Estimates for ideal, clean interfaces

Task: estimate the surrogate r2SCAN+rVV10 result for R-3m Ti5Al2C3(0001) on Pm-3m HfIr3(110).
Answer: W_sep 5.98 J m-2

Q: What does surrogate r2SCAN+rVV10 give for AgAlS2 (110) with an AuZn (100) overlayer (remark: this method failed a lab check: work of separation)?
A: The W_sep is 1.15 J m-2.

Task: estimate the surrogate r2SCAN+rVV10 result for Pa-3 CuS2(110) on P21/c Pt5Se4(001).
Answer: W_sep 0.73 J m-2

Task: estimate the surrogate r2SCAN+rVV10 result for NbP (103) with a MnIr (112) overlayer.
Answer: W_sep 3.4 J m-2

Task: estimate the surrogate r2SCAN+rVV10 result for I4/mcm KInTe2(100) on R-3m Sb2Te2Se(0001).
Answer: W_sep 0.24 J m-2

Task: estimate the surrogate r2SCAN+rVV10 result for R32 Ni3S2(10-11) on F-43m AlSb(100) (remark: this method failed a lab check: work of separation).
Answer: W_sep 1.04 J m-2

Task: estimate the surrogate r2SCAN+rVV10 result for tetragonal YSi2 (001) with a HfMo2 (100) overlayer.
Answer: W_sep 4.27 J m-2

Task: estimate the surrogate r2SCAN+rVV10 result for cubic C (110) with a K2S3 (100) overlayer.
Answer: W_sep 1.25 J m-2